Surrogate-model predictions

Compound  Theory  Remark  Work of separation W_sep [J m⁻²]
Pnma NiSi(111)/P-6m2 TaN(10-10) stack  estimated r²SCAN+rVV10  -  2.28
C2/c V2Se9(110)/P6_3/mmc AgAlO2(10-10) stack  estimated r²SCAN+rVV10  -  0.39
P4/mmm TaRu(111) on Pm-3m BaSnO3(100)  estimated r²SCAN+rVV10  this method failed a lab check: work of separation  3.25
Pnnm FeSe2(010)/P6_3mc MgTe(10-10) stack  estimated r²SCAN+rVV10  -  0.68
Pn-3m SiC2N4(110)/P6_3/mmc GaS(0001) stack  estimated r²SCAN+rVV10  -  0.05
Pm-3m YPd3(100) on I4/mmm K2MgH4(001)  estimated r²SCAN+rVV10  this method failed a lab check: work of separation  0.93
P6_3/mmc Ti3SiC2(0001)/Fm-3m Pt(100) stack  estimated r²SCAN+rVV10  -  6.38
P63/mmc Ta2AlC(0001) on C2/m Ni3Sn4(100)  estimated r²SCAN+rVV10  -  4
Pm-3m FeCo(110)/C2/m TaTe2(20-1) stack  estimated r²SCAN+rVV10  -  1.46
Pm-3m ScAl3(110)/I-42d MgGeP2(101) stack  estimated r²SCAN+rVV10  this method failed a lab check: work of separation  1.63
P-3m1 TiTe2(0001)/P-3m1 BaMg2Bi2(0001) stack  estimated r²SCAN+rVV10  this method failed a lab check: work of separation  0.44
P2/c NiWO4(120)/Pmc2_1 AlInN2(010) [wurtzite (10-10)] stack  estimated r²SCAN+rVV10  -  1.36
I4/mmm In(101) on P-6m2 NbN(10-11)  estimated r²SCAN+rVV10  -  2.6
P6/mmm NbB2(11-20) on I4/mcm Mo5Si3(101)  estimated r²SCAN+rVV10  -  4.12
P6_3/mmc Ti(10-11)/Fm-3m InTe(111) stack  estimated r²SCAN+rVV10  -  2.56
Fm-3m Th(111)/I4/mcm CoSn2(100) stack  estimated r²SCAN+rVV10  -  2.61